Estimates from a network trained on simulations (not calculations):

ML-r2SCAN gives the neutral point defect V$_{\mathrm{O}}$ in In$_2$Mg$_4$O$_8$ (No. 14) (O-rich conditions) a formation energy of 1.1 eV.

ML-r2SCAN predicts that a neutral Cu vacancy in ScPdCuGa (F-43m) (Cu-rich) has a formation energy of 0.3 eV.

ML-r2SCAN gives a neutral N vacancy in Ta4CN3H3 (P-6m2) (N-rich) a formation energy of 2.5 eV.

ML-PBEsol gives the neutral point defect V$_{\mathrm{As}}$ in AsCr$_3$Ga (No. 221) (As-rich conditions) a formation energy of 2.4 eV.

ML-r²SCAN+rVV10 gives the neutral point defect V$_{\mathrm{Ba}}$ in ordered Ba$_2$SbBr$_{0.75}$Cl$_{0.25}$ (No. 166) (Ba-rich conditions) a formation energy of 4.1 eV.

ML-r²SCAN+rVV10 predicts that the neutral point defect V$_{\mathrm{Mn}}$ in Cd$_2$Mn$_2$OSr$_2$ (No. 194) (Mn-rich conditions) has a formation energy of 1.0 eV.

ML-r2SCAN predicts that the neutral point defect V$_{\mathrm{Ce}}$ in Ce$_2$H$_4$Se (No. 166) (Ce-rich conditions) has a formation energy of 4.5 eV.

ML-r2SCAN predicts that the neutral point defect V$_{\mathrm{N}}$ in CoCuFe$_2$N (No. 123) (N-rich conditions) has a formation energy of 0.9 eV.

ML-r2SCAN gives the neutral point defect V$_{\mathrm{N}}$ in N$_6$Sc$_8$Zr (No. 148) (N-rich conditions) a formation energy of 4.9 eV.

ML-r2SCAN predicts that the neutral point defect V$_{\mathrm{Os}}$ in Al$_{16}$Os$_7$Sc$_6$ (No. 225) (Os-rich conditions) has a formation energy of 1.9 eV.

ML-r2SCAN gives a neutral Ge vacancy in Ru4GaGe3 (P4/mmm) (Ge-rich) a formation energy of 0.8 eV.

ML-r2SCAN gives the neutral point defect V$_{\mathrm{Mo}}$ in ordered RaMo$_{0.5}$W$_{0.5}$O$_4$ (No. 11) (Mo-rich conditions) a formation energy of 12.1 eV.

ML-r2SCAN predicts that the neutral point defect V$_{\mathrm{Al}}$ in Al$_2$O$_6$Se (No. 150) (Al-rich conditions) has a formation energy of 13.3 eV.

ML-r²SCAN+rVV10 gives a neutral Sb vacancy in Ga3AlSb4 (P3m1) (Sb-rich) a formation energy of 3.1 eV.

ML-r2SCAN predicts that the neutral point defect V$_{\mathrm{Ta}}$ in P$_3$Ta$_5$ (No. 140) (Ta-rich conditions) has a formation energy of 1.0 eV.

ML-r2SCAN predicts that the neutral point defect V$_{\mathrm{Ca}}$ in Ca$_2$N$_6$Ta$_3$ (No. 12) (Ca-rich conditions) has a formation energy of 2.9 eV.

ML-r2SCAN gives a neutral O vacancy in Ca4Bi2O9 (P-3c1) (O-rich) a formation energy of 2.1 eV.

ML-r2SCAN gives the neutral point defect V$_{\mathrm{O}}$ in F$_4$H$_2$O$_2$Zn$_3$ (No. 58) (O-rich conditions) a formation energy of 3.7 eV.

ML-PBEsol gives the neutral point defect V$_{\mathrm{O}}$ in Ge$_2$O$_6$Zr (No. 58) (O-rich conditions) a formation energy of 4.6 eV.

ML-r2SCAN gives the neutral point defect V$_{\mathrm{Sb}}$ in Al$_4$In$_2$P$_5$Sb (No. 216) (Sb-rich conditions) a formation energy of 2.9 eV.

ML-r2SCAN predicts that a neutral N vacancy in Eu4Hf13N21 (P3) (N-rich) has a formation energy of 0.9 eV.

ML-r2SCAN predicts that a neutral O vacancy in ZnCoAlO4 (Imma) (O-rich) has a formation energy of 4.9 eV.

ML-r2SCAN predicts that the neutral point defect V$_{\mathrm{Sr}}$ in Ge$_3$NiPt$_4$Sr$_2$ (No. 115) (Sr-rich conditions) has a formation energy of 3.6 eV.

ML-r²SCANh predicts that the neutral point defect V$_{\mathrm{Se}}$ in Al$_2$Se$_3$ (No. 9) (Se-rich conditions) has a formation energy of 2.6 eV.